Estimated by a model fitted to DFT

ML-predicted HSE06 predicts that the 1NN complex of a single Cd atom replacing In with As occupying one In site in zinc-blende InP (remark: shallow levels aren't counted) has a thermodynamic 0/-1 level above the valence band of 1.18 eV.
ML-estimated HSE06 gives Na on the Si sublattice immediately neighbouring the F_i defect in quartz (SiO2) (P3221) (remark: shallow levels aren't counted) a ε(-1/-2) − E_V of 3.08 eV.
ML-estimated HSE06 predicts that interstitial H directly beside Zr on the Hf sublattice in monoclinic HfO2 (remark: shallow levels aren't counted) has a ε(+1/-1) above the valence band maximum of 4 eV.
ML-predicted HSE06 predicts that one Na atom in place of a host Zr atom and substitutional P on the O site side by side in monoclinic ZrO2 (remark: shallow levels aren't counted) has a E(0/-2) − E_VBM of 3.29 eV.
surrogate HSE06 predicts that a vacancy on the Si site beside a Sn atom occupying a Ge site in zinc-blende SiGe (an ordered alloy) (remark: shallow levels aren't counted) has a location of ε(-1/-2) above the valence band edge of 0.81 eV.
ML-estimated HSE06 gives the Be-on-Al substitution adjacent to Cu at an interstitial site in alpha-Al2O3 (R-3c) (remark: shallow levels aren't counted) a transition level above valence band (0/-2) of 7.64 eV.
estimated HSE06 gives Be substituting for Zr next to a Ta_Hf substitution in Hf0.5Zr0.5O2 in hafnia's polar orthorhombic form, with Hf and Zr in alternate (001) planes (remark: shallow levels aren't counted) a thermodynamic charge transition level (-2/-3) from the valence band of 5.27 eV.
ML-estimated HSE06 gives the first-neighbour pair formed by the N_Se substitutional defect and Hf at a site normally held by W in 2H-WSe2 (remark: shallow levels aren't counted) a transition level above valence band (0/-1) of 0.12 eV.
ML-HSE06 predicts that the Re_In-Cu_i pair in cubic In2O3 (remark: shallow levels aren't counted) has a ε(+3/+2) referenced to the valence band edge of 1.84 eV.
ML-predicted HSE06 gives the P_O-S_O pair in wurtzite ZnO (remark: shallow levels aren't counted) a ε(+1/0) − E_V of 1.33 eV.
ML-estimated HSE06 predicts that the N vacancy in the first coordination shell of Sr on the Ga sublattice in wurtzite GaN (P63mc) (remark: shallow levels aren't counted) has a thermodynamic +2/0 level above the valence band of 1.04 eV.
surrogate HSE06 gives Zn on Si's site next to interstitial Cu in zircon (ZrSiO4) (remark: shallow levels aren't counted) a +1/0 ionization level above the VBM of 1.23 eV.
surrogate HSE06 predicts that Al on Si's site next to N on Si's site in 4H-SiC (P63mc) (remark: shallow levels aren't counted) has an energy of the 0/-1 transition above the valence band top of 2.4 eV.
ML-estimated HSE06 gives aluminum replacing a titanium atom paired with substitutional lithium on the titanium sublattice in rutile TiO2 (P42/mnm) (remark: shallow levels aren't counted) a -2/-4 level relative to the VBM of 0.99 eV.
estimated HSE06 gives Nb on Ga's site next to interstitial Cl in zinc-blende GaAs (remark: shallow levels aren't counted) a transition level above valence band (+1/0) of 0.74 eV.
surrogate HSE06 gives the 1NN complex of one F atom in place of a host O atom with substitutional Ga on the O site in cubic Y2O3 (Ia-3) (remark: shallow levels aren't counted) a ε(+1/0) above the valence band maximum of 3.13 eV.
estimated HSE06 predicts that a nearest-neighbor pair of a Mn interstitial and a Li_Al substitution in wurtzite AlN (remark: shallow levels aren't counted) has a transition level above valence band (-1/-2) of 4.77 eV.
surrogate HSE06 predicts that the Be_Ga-Si_In pair in crystalline InGaZnO4, with Ga and Zn ordered in rows (remark: shallow levels aren't counted) has a thermodynamic charge transition level (+2/+1) from the valence band of 0.12 eV.
ML-HSE06 predicts that a nearest-neighbor pair of a Li_i interstitial and Pt in place of one Ge atom in diamond-cubic Ge (remark: shallow levels aren't counted) has a transition level above valence band (+1/0) of 0.19 eV.
ML-estimated HSE06 gives a V_Si vacancy next to a copper interstitial in silicon (remark: shallow levels aren't counted) a E(+1/0) − E_VBM of 0.23 eV.
estimated HSE06 gives a Cu interstitial beside Si replacing a La atom in hexagonal La2O3 (remark: shallow levels aren't counted) a thermodynamic +3/+2 level above the valence band of 1.91 eV.
ML-HSE06 gives C on Mo's site next to O on S's site in 2H-MoS2 (P63/mmc) (remark: shallow levels aren't counted) a 0/-1 level relative to the VBM of 0.46 eV.
ML-estimated HSE06 gives the nearest-neighbour configuration of Ti on the Si sublattice and a single Ti atom replacing Si in β-Si3N4 (remark: shallow levels aren't counted) a ε(0/-1) − E_V of 3.34 eV.
ML-estimated HSE06 predicts that the Be_Ga-F_i pair in β-Ga2O3 (remark: shallow levels aren't counted) has a 0/-1 ionization level above the VBM of 1.57 eV.